Provenance: each value below was estimated by a machine-learned model emulating the named method, and none was calculated or measured. Some random noise has been added.

For W(110) on α-cristobalite-type SiO2(101) with 1.3e15 atoms/cm² of hydrogen where the two meet (remark: this method failed a lab check: a work of adhesion's change between two substrates), we find the ML-estimated r²SCAN+rVV10 relaxed separation energy per unit area to be 0.5 J m⁻².
For Ni(111) on N-terminated Ta2N(-12-11) with 1.3e15 atoms/cm² of chlorine where the two meet (remark: this method has passed no lab check, and failed one on pairs that react), ML-estimated r²SCAN+rVV10 gives the separation energy per unit area (after relaxation, impurity kept on the side that minimizes the energy) as about 1.4 J m⁻².
For Ta(110)/baddeleyite-type HfO2(-111) with 13.7 chlorine atoms per square nanometre between film and substrate (remark: not checked against measurements), we find the ML-estimated r2SCAN meta-GGA work of separation (relaxed, with the impurity staying on whichever surface gives the lower energy) to be 0.37 J m⁻².
The short answer is that the ML-estimated r²SCAN+rVV10 work of separation after relaxation for LaAlO3(10-10) covered first with nitrogen impurities at 1.0e15 cm⁻² and then with Na(110) (remark: this method failed a lab check: a work of adhesion's change between two substrates) is about 0.6 J m⁻².
The relaxed work of separation that ML-estimated r²SCAN+rVV10 assigns to CoAl(110) on WSi-terminated W5Si3(110) with 6.7 atoms/nm² of chromium where the two meet (remark: this method has passed no lab check, and failed one on pairs that react) is 4.0 J m⁻².
Note that the ML-estimated r²SCAN+rVV10 relaxed interfacial work of separation for an interface holding 6.6 atoms of hydrogen per square nanometre between AgMg(110) and CoSi2(111) (remark: this method has passed no lab check, and failed one on pairs that react) is 1.8 J m⁻².
If you need the film-substrate work of separation (including relaxation, with the impurity remaining on the surface where it is more stable) for the TiAl(101)/La2SiO5(-101) interface after the addition of chlorine at 1/4 monolayer coverage (remark: this method failed a lab check: a work of adhesion's change between two substrates), ML-estimated r²SCAN+rVV10 gives 0.76 J m⁻².
In this work, the separation energy per unit area (after relaxation, impurity kept on the side that minimizes the energy) for the Ir(001)-on-β-gallia-type Ga2O3(100) interface carrying 3/4 ML of oxygen (remark: this method failed a lab check: a work of adhesion's change between two substrates) at the ML-estimated r²SCAN+rVV10 level is 0.7 J m⁻².
The table lists the ML-estimated r²SCAN+rVV10 relaxed work of separation (impurity left on the energetically preferred surface) for Au(001) bonded to V-terminated VB2(0001) with 0.82 ML of magnesium in between (remark: this method has passed no lab check, and failed one on pairs that react) as 2.9 J m⁻².
For a film of Pt(001) on Si2N2O(110) with sulfur at 11.9 atoms per nm² at the interface (remark: this method failed its lab check), the impurity-modified work of separation at the ML-estimated r²SCAN+rVV10 level of theory is 0.8 J m⁻².
The ML-estimated r2SCAN meta-GGA prediction for the relaxed separation energy per unit area of Pd(111) in contact with Mo2C(111) across an interface containing nitrogen at 11.2 atoms per nm² (remark: not checked against measurements) is 1.49 J m⁻².
[ML-estimated r2SCAN meta-GGA] The separation energy per unit area (after relaxation, impurity kept on the side that minimizes the energy) for YOF(0001) covered first with chlorine at a coverage of 0.87 ML and then with Pd(001) (remark: not checked against measurements) is 0.0 J m⁻².
The table lists the ML-estimated r²SCAN+rVV10 work of separation for an overlayer of Pd(001) on MoO2(-101) with chromium impurities at 1.1e15 cm⁻² at the buried interface (remark: this method has passed no lab check, and failed one on pairs that react) as 3.0 J m⁻².
Property: work of separation; system: Cu(111) in contact with B-terminated ZrB2(0001) across an interface containing titanium at a coverage of 0.33 ML (remark: not checked against measurements); ML-estimated r2SCAN meta-GGA value: 3.21 J m⁻².
Within the ML-estimated r2SCAN meta-GGA approximation, the impurity-modified work of separation for Cu(111) on Sr-terminated SrMoO3(001) with 5.1e14 atoms/cm² of fluorine trapped beneath the film (remark: not checked against measurements) takes the value about 0.2 J m⁻².
The ML-estimated r2SCAN meta-GGA number for the relaxed separation work of Ga(010) in contact with NaF(001) across an interface containing 7.7e14 atoms/cm² of oxygen (remark: not checked against measurements) is 0.48 J m⁻².
[ML-estimated r²SCAN+rVV10] The film-substrate work of separation (including relaxation, with the impurity remaining on the surface where it is more stable) for RuAl(110) in contact with MoB2(10-14) across an interface containing magnesium at a coverage of 1/2 ML (remark: this method has passed no lab check, and failed one on pairs that react) is 2.6 J m⁻².
ML-estimated r²SCAN+rVV10 | W(110) deposited over titanium impurities at 5.9e14 cm⁻² on Sc2O3(110) (remark: this method failed a lab check: a work of adhesion's change between two substrates) | relaxed work of separation | 2.9 J m⁻²
